Approximate values from a learned model for known or invented materials

| compound | functional | remark | formation energy [eV atom⁻¹] |
|---|---|---|---|
| amorphous Fe47H20B17N16 at 2.986 g/cm³ | ML-r2SCAN+rVV10 | a learned potential made the glass | 0.24 |